Surrogate-model predictions

| formula | theory | remark | work of separation [J/m²] |
|---|---|---|---|
| Im-3m K(110) deposited on Ibam V6Si5(011) | estimated r²SCAN+rVV10 | - | 0.95 |
| I4/mmm TaNi2(110) deposited on P-6m2 GaSe(0001) | estimated r²SCAN+rVV10 | this method failed a lab check: work of separation | 0.82 |
| Fd-3m MgCu2(110) deposited on Pm-3n V3Si(110) | estimated r²SCAN+rVV10 | - | 4.76 |
| P6_3mc MgTe(10-10) deposited on Fm-3m MgS(100) | estimated r²SCAN+rVV10 | - | 0.39 |